The following values are all machine-learning estimates of the named functional's results, rather than calculations or measurements. Some random noise has been added.

For a system consisting of the Mn-on-Mo substitution and a single Se vacancy on neighbouring sites in monolayer MoSe2, the surrogate HSE06 pair binding energy (energy of the isolated neutral defects minus that of the neutral pair) is about 1.75 eV.
In surrogate HSE06, the defect-pair binding energy associated with a pair of adjacent defects in La2O3 (P-3m1) comprising one Sc atom in an interstitial position and a single B interstitial (remark: all defects neutral) is 1.8 eV.
Property: neutral binding energy (referenced to the two isolated neutral defects, positive if pairing is favoured); system: interstitial B paired with Se on the O sublattice at nearest-neighbour distance in β-Ga2O3; surrogate HSE06 value: -1.13 eV.
With surrogate HSE06, the neutral-state binding energy for the nearest-neighbour configuration of an empty Mo lattice site and the In_Mo substitutional defect in monolayer MoSe2 is 1.30 eV.
The pairwise binding energy obtained with surrogate HSE06 for Hf at a site normally held by Al and Sb at a site normally held by N in adjacent positions in the AlN (P63mc) lattice (remark: all defects neutral) is -0.2 eV.
As for Mn substituting for Zn with the Cd-on-Zn substitution as its nearest neighbour in ZnS, the neutral-state binding energy with surrogate HSE06 comes out at 1.5 eV.
With exchange and correlation described by surrogate HSE06, the defect-pair binding energy for the Co_i defect in the first coordination shell of one Sn atom in place of a host Cu atom in cuprite Cu2O (remark: all defects neutral) is 1.20 eV.
